Estimates for ideal, clean interfaces

Formula & Functional & Work of interfacial separation [J m⁻²] \\
\hline
hexagonal Re(101̄0)/tetragonal Zr₃Te(100) interface & estimated r2SCAN+rVV10 & 3.69 \\